Approximate values from a learned model.

Calculations on YCuTe2O8 [Pnma] with ML-r2SCAN shifted to the HSE06 gap yield a birefringence at 589 nm of 0.50.

With ML-r2SCAN+rVV10 shifted to the HSE06 gap, we obtain for C18H18N8GaO2 [P-1] a birefringence at 589 nm of 0.45.